a-In₂₁.₇₅Zn₁₇.₀₆Hf₂.₉₉Sn₀.₈₅O₅₇.₃₆ by ML-r²SCAN+rVV10 (remark: a learned potential made the glass) -> Young's modulus of elasticity 107 GPa
amorphous Zn56Sn31Si13 oxide by ML-r²SCAN+rVV10 (remark: a learned potential made the glass) -> energy of formation -1.86 eV per atom
ZrCa₁₁C₂₄ (No. 2), (110) face by ML-r2SCAN -> WF 2.55 eV
Pd₃In₈ (No. 12) by ML-r²SCAN+rVV10 -> predicted VBM–CBM gap 0.00 eV
Pt2Zn2Ni (P-3m1) by ML-r²SCAN, quasi-harmonic to first order -> mean linear thermal expansion coefficient at 300 K from r2SCAN 12.6 ppm/K
a-La₃₂.₅Si₁₀.₃O₃₃.₂N₂₄ by ML-r²SCAN with HSE06's shift (remark: a learned potential made the glass; this method failed a lab check) -> predicted Tauc optical gap 3.23 eV
Ta(110) on Si2N2O(010) (sinoite structure) by ML-r²SCAN+rVV10 with HSE06 band edges -> Ec − EF at the interface 3.69 eV
Sr₂NI(10-11) (R-3m)/InP(110) (F-43m) heterostructure by ML-r²SCAN+rVV10 with HSE06 band edges -> VBM of Sr₂NI relative to InP 0.17 eV